Surrogate-model predictions

Task: estimate the ML-r2SCAN+rVV10 result for orthorhombic silicon disulfide (010)/orthorhombic barium titanate (100).
Answer: ideal work of separation (W_sep) 0.39 J/m^2

Task: estimate the ML-r2SCAN+rVV10 result for Pm-3m AuZn(100) on Pm-3m LiTl(100).
Answer: ideal work of separation (W_sep) 1.96 J/m^2

Task: estimate the ML-r2SCAN+rVV10 result for cubic AuZn (110)/hexagonal lanthanum (0001).
Answer: ideal work of separation (W_sep) 2.65 J/m^2

Task: estimate the ML-r2SCAN+rVV10 result for P-3m1 Hf2N2S(0001) on 6H SiC(0001)B.
Answer: ideal work of separation (W_sep) 1.92 J/m^2